Estimates for ideal, clean interfaces

ML-predicted r²SCAN+rVV10 gives Pt(111)/C(110) (diamond structure) (remark: this method failed its lab check) a work of separation of 4.18 J/m².
ML-predicted r²SCAN+rVV10 gives Ga(010) on ZrN(110) (rock salt structure) (remark: this method has passed no lab check, and failed one on pairs that react) a work of separation of 2.43 J/m².
ML-predicted r²SCAN+rVV10 predicts that trigonal SiTe2(01-11) covered by cubic AuZn(111) has a work of separation of 1.05 J/m².
ML-predicted r²SCAN+rVV10 gives orthorhombic IrSi(010) covered by orthorhombic Y4C5(010) a work of separation of 3.3 J/m².